{"compound": "Cu2ScGaO4", "space_group": "#164", "system": "Er atom occupying a Cu lattice site", "method": "ML-hybrid DFT (HSE06)", "remark": "further charges may be stable; 4f levels left out", "(+/0) thermodynamic transition level above the valence band edge [eV]": 2.48}
{"compound": "(10-13)-oriented Sc2SnN surface", "space_group": "P6_3/mmc", "method": "ML-DFT (r2SCAN)", "electron work function [eV]": 3.46}
{"compound": "Al53Ge8Te13Se26 glass (at.%)", "method": "ML-DFT (r2SCAN)", "remark": "a learned potential made the glass", "static k value": 12.3}
{"compound": "film of monoclinic As2Se3 (010) on tetragonal AlGaAs2 (100) [zincblende (110)]", "method": "ML-r2SCAN+rVV10", "remark": "this method failed a lab check", "interface separation energy [J m-2]": 0.42}